Estimates from a network trained on simulations for materials that may not exist

Calculations on a rhombohedral LaCuO3 (01-12)/tetragonal BaMoO4 (101) Schottky contact with ML-r2SCAN+rVV10 with HSE06 band edges (remark: this method failed a lab check) yield a barrier height Φ_Bn of 2.63 eV.
With ML-r2SCAN+rVV10 with HSE06 band edges, we obtain for a hexagonal Re (10-10)/monoclinic LaNbO4 (010) Schottky contact (remark: this method failed a lab check) a barrier height Φ_Bn of 0.87 eV.
With ML-r2SCAN+rVV10 with HSE06 band edges, we obtain for a fcc Pd (110)/orthorhombic BaZnF4 (110) Schottky contact (remark: this method failed a lab check) a barrier height Φ_Bn of 3.29 eV.
With ML-r2SCAN+rVV10 with HSE06 band edges, we obtain for a hexagonal Mg (0001)/tetragonal Bi2O2Te (103) Schottky contact (remark: this method failed a lab check) a barrier height Φ_Bn of -0.56 eV.
Calculations on a hexagonal YCu5 (0001)/monoclinic InGa3N4 (010) [wurtzite (11-20)] Schottky contact with ML-r2SCAN+rVV10 with HSE06 band edges (remark: this method failed a lab check) yield a barrier height Φ_Bn of 0.36 eV.
Calculations on a D03 LaMg3 (110)/tetragonal CuAlS2 (101) Schottky contact with ML-r2SCAN+rVV10 with HSE06 band edges (remark: this method failed a lab check) yield a barrier height Φ_Bn of 1.27 eV.
Calculations on an orthorhombic LaRh (111)/zinc-blende ZnTe (110) Schottky contact with ML-r2SCAN+rVV10 with HSE06 band edges (remark: this method failed a lab check) yield a barrier height Φ_Bn of 0.96 eV.
Calculations on P63/mmc Ti2AlC(0001) on I-42d CuBSe2(101) with ML-r2SCAN+rVV10 with HSE06 band edges (remark: this method failed a lab check) yield a barrier height Φ_Bn of 1.41 eV.
With ML-r2SCAN+rVV10 with HSE06 band edges, we obtain for P4/mbm Hf3Si2(100) on P42/mnm MnF2(100) (remark: this method failed a lab check) a barrier height Φ_Bn of 1.89 eV.
With ML-r2SCAN+rVV10 with HSE06 band edges, we obtain for Fm-3m Pt(100) on I-4 InPS4(100) (remark: this method failed a lab check) a barrier height Φ_Bn of 2.05 eV.
Calculations on a trigonal IrGe4 (0001)/cubic Li2Te (110) Schottky contact, fit 3 with ML-r2SCAN+rVV10 with HSE06 band edges (remark: this method failed a lab check) yield a barrier height Φ_Bn of 1.43 eV.
With ML-r2SCAN+rVV10 with HSE06 band edges, we obtain for an α-Al (110)/γ-Bi2MoO6 (100) Schottky contact (remark: this method failed a lab check) a barrier height Φ_Bn of 0.09 eV.
Calculations on an α-W (110)/orthorhombic Ag2BaSnSe4 (100) Schottky contact with ML-r2SCAN+rVV10 with HSE06 band edges (remark: this method failed a lab check) yield a barrier height Φ_Bn of 0.96 eV.
With ML-r2SCAN+rVV10 with HSE06 band edges, we obtain for a fcc Pd (100)/orthorhombic GeS (100) Schottky contact (remark: this method failed a lab check) a barrier height Φ_Bn of 0.77 eV.
Calculations on a monoclinic TaSe3 (10-1)/rhombohedral NaYS2 (10-14) Schottky contact, fit 2 with ML-r2SCAN+rVV10 with HSE06 band edges (remark: this method failed a lab check) yield a barrier height Φ_Bn of 2.28 eV.
Calculations on a hexagonal C (0001)/hexagonal CdS (11-20) Schottky contact with ML-r2SCAN+rVV10 with HSE06 band edges (remark: this method failed a lab check) yield a barrier height Φ_Bn of 0.25 eV.